Machine-learning estimates, not calculations

Within ML-estimated r²SCAN+rVV10, cubic V₃Sn(111) deposited on hexagonal Cd(10-11) is found to have a separation work of 2.5 J/m2.
cubic Si(100) deposited on tetragonal Ba₃TiS₅(001) was studied in ML-estimated r²SCAN+rVV10, where its separation work equals 1.1 J/m2.